{"compound": "NdB6 (111) (Pm-3m)/Sb2Te3 (0001) (R-3m) Schottky contact", "method": "ML-r2SCAN+rVV10 with HSE06 band edges", "remark": "this method failed a lab check; 4f levels left out", "n-type Schottky barrier height [eV]": -0.36}
{"compound": "BaAl2O4", "space_group": "P6322", "system": "(11-22) surface, from the bulk band edges", "method": "ML-r²SCAN", "IP [eV]": 6.39}
{"compound": "F-43m ZnS(110) on Fm-3m Xe(110)", "method": "ML-r2SCAN+rVV10 with HSE06 band edges", "valence band offset ΔE_v (positive if lower in Xe) [eV]": 1.50}
{"compound": "hexagonal TlNiCdOF5", "space_group": "P-62m", "method": "ML-r2SCAN+rVV10, averaged at 300 K", "⟨m_h*⟩ [m₀]": 5.8}
{"compound": "bilayer GeNbSe4", "method": "ML-r2SCAN+rVV10", "remark": "this method failed a lab check", "work of separation W_sep [J m-2]": 0.328}
{"compound": "orthorhombic Pt3RuPd24V2", "space_group": "Cmmm", "method": "ML-r²SCAN", "ω_p [eV]": 3.82}
{"compound": "hexagonal GaCa3As3", "space_group": "P6_3/m", "method": "ML-r2SCAN+rVV10", "ε(0)": 14.6}
{"compound": "amorphous Si–La–W–O (12.4 at.% Si, 12.1 at.% La, 8.2 at.% W and 67.4 at.% O)", "method": "ML-r2SCAN+rVV10", "remark": "a learned potential made the glass", "E-modulus [GPa]": 57}